## Np2AmTe6 in P-6
ML-r2SCAN+U results
spin polarisation of current: -20 %

## Mn3Te9Se2S14 in Cmmm
ML-r²SCAN results
spin polarisation of current: 20 %

## hexagonal Al₃RuHf₂ in P6₃/mmc
ML-r²SCAN results
spin polarisation of current: 6 %

## monoclinic Os₄Co₂Ti₃ in C2/m
ML-r²SCAN results
spin polarisation of current: 2 %

## tetragonal Pd₂IrCu₂ZnY₁₆ in P4/nmm
ML-r²SCAN results
spin polarisation of current: -1 %

## orthorhombic Mn₂LaSr₃O₈ in Amm2
ML-r2SCAN+U results
spin polarisation of current: 98 %

## hexagonal RuMn₃Y₃Se₂ in P-62m
ML-r²SCAN results
spin polarisation of current: 10 %

## CaCu3Mn3RuO12 in R-3
ML-r2SCAN+U results
spin polarisation of current: 99 %

## cubic Fe₂NbCr in F-43m
ML-r²SCAN results
spin polarisation of current: 21 %

## Zr6Ta3Ru in P4/m
ML-r²SCAN results
spin polarisation of current: 5 %

## Tm2Mn3Si5 in P212121
ML-r²SCAN results
remark: 4f moments left out
spin polarisation of current: 5 %

## tetragonal Cu₂Hf₃ in I4/mmm
ML-r²SCAN results
spin polarisation of current: -7 %

## orthorhombic Sn₆Co₆Zr in Immm
ML-r²SCAN results
spin polarisation of current: 29 %

## orthorhombic Au₁₀CuIn₄Al₂ in Pnna
ML-r2SCAN+rVV10 results
spin polarisation of current: 12 %

## triclinic V₃Nb₂₁Ge₈S₄₈ in P1
ML-r²SCAN results
spin polarisation of current: -21 %

## monoclinic Al₇V₃ in C2/m
ML-r²SCAN results
spin polarisation of current: -10 %